Learned estimates of DFT results for real and hypothetical materials (not calculations)

## SnGeI2Br2 (R-3m)
ML-HSE06+D3 results
estimated E_g: 2.48 eV

## Cd3TeAs6Se2S9 (Pmmn)
ML-HSE06 results
estimated E_g: 1.34 eV

## Cs2C12Te3 (Pm)
ML-HSE06 results
estimated E_g: 0.00 eV

## BaSrCa2S4 (Imma)
ML-HSE06 results
estimated E_g: 3.17 eV